Crystal & Symmetry & System & Theory & Remark & Result \\
\hline
Ga$_{2}$O$_{9}$Sn$_{2}$Ti$_{2}$ & P2$_{1}$ & - & ML-PBEsol+U & - & peak electromechanical coupling k² of the shear thickness mode 6.2 % \\
AlBaScZn$_{2}$ & I4mm & - & ML-r2SCAN & - & resistivity × MFP along the best axis 15.5 ×10⁻¹⁶ Ω m² \\
AlIn$_{2}$Y & P4/mmm & - & ML-r2SCAN & - & second-order elastic constant C$_{11}$ 121 GPa \\
AgCo$_{2}$Pt$_{2}$Te$_{8}$ & Cm & - & ML-r2SCAN+rVV10 & - & maximum atomic magnetic moment μ$_{max}$ 0.71 μB \\
AuCoGaIn & I$\bar{4}$m2 & - & ML-r2SCAN & - & ε$_{1}$ at 633 nm 1.7 \\
CuSe$_{6}$Ta$_{8}$Te$_{7}$ & Pm & - & ML-r2SCAN+rVV10 & - & ρλ along the worst axis 189 ×10⁻¹⁶ Ω m² \\
AsBa$_{2}$Rh$_{3}$ & Fmmm & - & ML-r2SCAN & - & reflectance at 550 nm 49.5 % \\
Al12N13 & P1 & - & ML-HSE06 & - & optical polarizability 36.0 Å³ per formula unit \\
Fr5PdO4(OH) & C2/m & - & ML-r2SCAN & - & wavenumber ν̃ of the most intense IR line 862 cm⁻¹ \\
In$_{x}$Ga$_{1-x}$N (x = 0.25)–In$_{x}$Al$_{1-x}$N (x = 0.1875) heterointerface on GaN(0001) & - & - & ML-HSE06 + spin-orbit coupling & - & estimated E$_{g}$(In$_{0.25}$Ga$_{0.75}$N) 2.25 eV \\
trigonal calcium magnesium nitride (0001) deposited on cubic silver phosphate (110) & - & - & ML-r2SCAN+rVV10 & - & interface dipole potential -1.57 eV \\
AcN$_{2}$STi$_{4}$ & P$\bar{6}$m2 & - & ML-r2SCAN & - & total density of states (TDOS) at E$_{F}$ 0.579 per eV per atom \\
Ga$_{2}$La$_{2}$Si & C2/m & - & ML-r2SCAN & - & absorption cross section per unit volume of a small sphere in water from 700 to 1350 nm 5.89 μm²/μm³ \\
GeMn$_{2}$Tb$_{2}$ & P$\bar{3}$m1 & $\mathrm{Vac_{Tb}}^{0}$ center, Tb-rich & ML-r2SCAN & - & formation energy without structural relaxation 2.89 eV \\
Hf24Ge6Ru3C2 & I4/mmm & - & ML-r2SCAN & - & magnetic ordering temperature in the mean-field approximation 35 K \\
Fe$_{2}$S$_{3}$ & P$\bar{1}$ & - & ML-r2SCAN+U & - & energy of the lowest non-ferromagnetic order relative to the ferromagnetic state -322 meV per magnetic atom \\
As$_{4}$Ba$_{2}$SnZn$_{2}$ & C2/m & - & ML-r2SCAN+rVV10 & - & second-order elastic constant C$_{13}$ 31 GPa \\
GaSc$_{4}$V$_{2}$Zn & R$\bar{3}$m & - & ML-r2SCAN & - & lowest plasmon frequency 13.7 eV \\
LuS$_{3}$Sb$_{3}$Se$_{3}$ & P6$_{3}$ & - & ML-r2SCAN+rVV10 & - & second-order elastic constant C$_{11}$ 68 GPa \\
CGa$_{3}$LaRh & P6/mmm & - & ML-r2SCAN & probably metallic, and in good metals electrons carry most of the heat & κ$_{L}$,min 0.91 W m⁻¹ K⁻¹ \\
B$_{4}$Br$_{2}$CuH$_{4}$N$_{8}$O$_{6}$ & P2$_{1}$/c & - & ML-r2SCAN+rVV10 & - & second-order elastic constant C$_{13}$ 18 GPa \\
amorphous Si61Ta20Ba19 oxynitride with 20% N & - & - & ML-r2SCAN with HSE06's shift & a learned potential made the glass; this method failed a lab check & n(633 nm) 1.784 \\
As$_{2}$Br$_{12}$CdCs$_{2}$Na$_{2}$ & P1 & - & ML-r2SCAN+rVV10 & - & conduction-band effective mass along c 1.36 mₑ \\
BeCaO2 & Pnma & - & ML-GW (G₀W₀@r2SCAN) & - & estimated minimum direct band gap with spin-orbit coupling 7.67 eV \\